formula; symmetry; case; method; remark; result
Ge13PH13N4O7; C2/c; -; ML-r²SCAN+rVV10; -; estimated energy gap 2.65 eV
cubic zinc sulfide (110)/cubic indium phosphide (110); -; -; ML-r²SCAN+rVV10; this method failed a lab check; work of separation (WoS) 0.82 J/m²
(101)-oriented Ag3ScSe3 surface; I-4; -; ML-DFT (r2SCAN); -; ionization energy 5.75 eV
cubic silicon(110) with a monoclinic lanthanum oxyorthosilicate (010) overlayer; -; -; ML-r²SCAN+rVV10 with HSE06 band edges; -; valence-band offset (La2SiO5 minus Si) -3.37 eV
amorphous Hf45Ta27Sr15Zr13 oxide; -; -; ML-r²SCAN+rVV10; a learned potential made the glass; formation energy per atom -3.50 eV atom⁻¹
crystalline LuGa on amorphous Al2O3; -; -; ML-DFT (r2SCAN); a learned potential made the glass; work of separation with slabs frozen at the interface geometry 3.38 J/m²
CoGaNbSe5; P21/m; -; ML-r²SCAN+rVV10; -; formation energy -0.63 eV atom⁻¹
iridium; Fm-3m; isolated Mn impurity; ML-DFT (r2SCAN); -; enthalpy of solution from the pure element -0.92 eV